Estimated by a model fitted to DFT

| Crystal | Theory | Remark | Result |
|---|---|---|---|
| TiH2(112) on a CuGaO2(01-12) substrate | estimated r2SCAN+rVV10 | this method failed a lab check: work of separation | work of separation per unit area 1.68 J/m^2 |
| NdN(100) on a CuCrO2(1-102) substrate | estimated r2SCAN+rVV10 | - | work of separation per unit area 1.35 J/m^2 |
| MgSe2(110) on a BP(110) substrate | estimated r2SCAN+rVV10 | - | work of separation per unit area 1.09 J/m^2 |
| Cu(111) on a TiAl(110) substrate | estimated r2SCAN+rVV10 | - | work of separation per unit area 3.27 J/m^2 |
| P63/mmc Li3As(10-10) on R-3m Bi2Te3(0001) | estimated r2SCAN+rVV10 | - | work of separation per unit area 0.44 J/m^2 |
| RbAlF4(001) on an AgTaF6(001) substrate | estimated r2SCAN+rVV10 | - | work of separation per unit area 0.61 J/m^2 |
| P-62m TaN(10-10) on C2/c SrAl4O7(001) | estimated r2SCAN+rVV10 | this method failed a lab check: work of separation | work of separation per unit area 2.29 J/m^2 |
| Ba(110) on N-ended Ta2N(−12−11) (ε-Fe2N structure) | estimated r2SCAN+rVV10 | this method has passed no lab check, and failed one on pairs that react | interface separation energy 1.75 J/m^2 |